K3NbSe4 in Pnma, W replacing Nb (W_Nb); ML-DD-RSH-CAM (remark: further charges may be stable); (+1/0) thermodynamic transition level above the valence band edge 1.9 eV